Surrogate-model predictions for real and hypothetical materials:

[ML-r2SCAN meta-GGA] BaMgMn₂Cu₂S₃O₃ (space group P2₁/m): hole mass = 1.89 m_e
[ML-r2SCAN meta-GGA] Cs₃Al(C₂O₄)₂Cl₂·4H₂O (space group C2/m): hole mass = 11.8 m_e
[ML-r2SCAN meta-GGA] Cs₂PdWO₄ (space group Amm2): hole mass = 2.32 m_e
[ML-r²SCAN+rVV10] SrN₂·4H₂O (space group P2₁/c): hole mass = 8.7 m_e
[ML-r2SCAN meta-GGA] RbY6Sc2Fe5S20 (space group C2/m): hole mass = 2.77 m_e
[ML-r²SCAN+rVV10] C8H9BrF3NO (space group Cm): hole mass = 9.6 m_e
[ML-r2SCAN meta-GGA] Li₃Mn(PO₄)₂ (space group C2/c): hole mass = 6.0 m_e
[ML-r²SCAN+rVV10] PbRh₂Br₂Cl₂ (space group C2/m): hole mass = 1.92 m_e